formula	space group	theory	bulk modulus B [GPa]
Ba4Zn3CuGe4	Fddd, #70	ML-DFT-r2SCAN	44.1